formula & functional & remark & interfacial work of separation [J/m^2] \\
\hline
Ir(111) on TiSi-ended Ti5Si3(10−11) (Mn5Si3 structure) & ML-r2SCAN+rVV10 & this method failed a lab check & 4.95 \\
Al(001) on AlPO4(10−12) (berlinite structure) & ML-r2SCAN+rVV10 & this method failed a lab check & 0.42 \\
Cu(001)–FeB-structured TiSi(001) interface & ML-r2SCAN+rVV10 & this method failed a lab check & 3.08 \\
Cd(0001)–orthorhombic perovskite-structured CaZrO$_3$(001) interface & ML-r2SCAN+rVV10 & this method failed a lab check & 0.62 \\
In(101)–zabuyelite-structured Li$_2$CO$_3$(001) interface & ML-r2SCAN+rVV10 & this method failed a lab check & 0.29 \\
Cu$_3$Au(111)–orthorhombic perovskite-structured SrHfO$_3$(001) interface & ML-r2SCAN+rVV10 & this method failed a lab check & 1.11 \\
Pb(001)–α-MoB-structured MoB(112) interface & ML-r2SCAN+rVV10 & this method failed a lab check & 1.61 \\
AgMg(110)–bismite-structured Bi$_2$O$_3$(010) interface & ML-r2SCAN+rVV10 & this method failed a lab check & 0.90 \\
Y(0001)–rock salt-structured HfN(001) interface & ML-r2SCAN+rVV10 & this method failed a lab check & 2.45 \\
Pt(001)–S-terminated 211 MAX-structured Ti$_2$SC(0001) interface & ML-r2SCAN+rVV10 & this method failed a lab check & 2.35 \\
Re(0001)–C40-structured TaSi$_2$(10$\bar{1}$1) interface & ML-r2SCAN+rVV10 & this method failed a lab check & 4.37 \\
Cu(111) on B-ended ZrB2(0001) (aluminium diboride structure) & ML-r2SCAN+rVV10 & this method failed a lab check & 4.16 \\
Zn(0001)–monoclinic tungsten trioxide-structured WO$_3$(001) interface & ML-r2SCAN+rVV10 & this method failed a lab check & 0.57 \\
Os(0001) on Ti-ended Ti3SiC2(0001) (312 MAX structure) & ML-r2SCAN+rVV10 & this method failed a lab check & 5.93 \\
Ru(0001)–rock salt-structured MgO(110) interface & ML-r2SCAN+rVV10 & this method failed a lab check & 2.16 \\
Tl(0001)–HfO$_2$(001) (tetragonal zirconia type) interface & ML-r2SCAN+rVV10 & this method failed a lab check & 0.43 \\
Pb(001)–calcite-structured CaCO$_3$(10$\bar{1}$4) interface & ML-r2SCAN+rVV10 & this method failed a lab check & 0.30 \\
Bi(0001) on NbC(001) (rock salt structure) & ML-r2SCAN+rVV10 & this method failed a lab check & 0.67 \\
W(110) on YVO4(100) (zircon structure) & ML-r2SCAN+rVV10 & this method failed a lab check & 1.44 \\
Pb(001) on MoO3(100) (molybdite structure) & ML-r2SCAN+rVV10 & this method failed a lab check & 0.60 \\
Cd(0001) on ZrC(110) (rock salt structure) & ML-r2SCAN+rVV10 & this method failed a lab check & 2.38 \\
Rh(111)–K-terminated cubic perovskite-structured KMgF$_3$(001) interface & ML-r2SCAN+rVV10 & this method failed a lab check & 0.38 \\
Cr(110)–calcium hexaboride-structured LaB$_6$(111) interface & ML-r2SCAN+rVV10 & this method failed a lab check & 2.96 \\
CoAl(110)–TaN(10$\bar{1}$0) (tungsten carbide type) interface & ML-r2SCAN+rVV10 & this method failed a lab check & 2.49 \\
Ir(001) on N-ended Ta2N(0001) (ε-Fe2N structure) & ML-r2SCAN+rVV10 & this method failed a lab check & 3.23 \\
Re(0001)–N-terminated antiperovskite-structured Ti$_3$AlN(001) interface & ML-r2SCAN+rVV10 & this method failed a lab check & 3.80 \\
CoAl(110) on YB-ended YB2(11−21) (aluminium diboride structure) & ML-r2SCAN+rVV10 & this method failed a lab check & 3.14 \\
Ir(111) on HfC(110) (rock salt structure) & ML-r2SCAN+rVV10 & this method failed a lab check & 5.10 \\
AgMg(110)–TaN-terminated TaN(0001) (ε-TaN type) interface & ML-r2SCAN+rVV10 & this method failed a lab check & 2.06 \\
Ta(110)–B-terminated aluminium diboride-structured HfB$_2$(0001) interface & ML-r2SCAN+rVV10 & this method failed a lab check & 6.57 \\
W(110)–GeO$_2$(0001) (quartz type) interface & ML-r2SCAN+rVV10 & this method failed a lab check & 1.32 \\
CuAu(101)–rutile-structured ZnF$_2$(110) interface & ML-r2SCAN+rVV10 & this method failed a lab check & 0.63 \\